Learned estimates of DFT results for real and hypothetical materials.

LiY₂Sc₆V₄Pd₃ in No. 216 by ML-r²SCAN => lowest plasmon energy 11 eV